According to ML-r2SCAN+rVV10 with HSE06 band edges, P-4m2 CdZnTe2(100) [zincblende (110)] on P21/m Bi2In4S9(001) has a band offset VBM(film) − VBM(substrate) of 1.0 eV.